{"formula": "ErGa3 in contact with ZnS(001)", "xc": "ML-r2SCAN", "interfacial energy per unit area (γ_int) [J m⁻²]": -0.51}
{"formula": "melt-quenched amorphous Ge31Sn56Te13", "xc": "ML-r2SCAN with HSE06's shift", "remark": "a learned potential made the glass; this method failed a lab check", "predicted Tauc optical gap [eV]": 0.27}
{"formula": "melt-quenched amorphous 49.1SnO2–19.8Al2O3–31.1ZrO2 (mol%)", "xc": "ML-r2SCAN+rVV10", "remark": "a learned potential made the glass", "elastic modulus [GPa]": 141}
{"formula": "Au3In in contact with c-BN(110)", "xc": "ML-r2SCAN with HSE06 band edges", "remark": "this method failed a lab check", "n-type barrier height [eV]": 2.15}
{"formula": "Bi1 Ru4 Sc3", "sg": "#229", "case": "(411) face", "xc": "ML-r2SCAN+rVV10", "surface energy σ [J m⁻²]": 2.19}
{"formula": "junction between GaAsSb (Sb content 18.75%) and In0.5625Al0.375Ga0.0625P (substrate: AlAs(001))", "xc": "ML-HSE06 + SOC", "remark": "this method failed a lab check", "hole barrier from GaAs0.8125Sb0.1875 into In0.5625Al0.375Ga0.0625P [eV]": 0.95}
{"formula": "Zn(0001)/Bi2MgO6(100) Schottky contact", "xc": "ML-r2SCAN+rVV10 with HSE06 band edges", "remark": "this method failed a lab check", "n-type barrier height [eV]": -0.92}
{"formula": "NbSn2 in contact with c-BN(001)", "xc": "ML-r2SCAN", "interfacial energy per unit area (γ_int) [J m⁻²]": 4.42}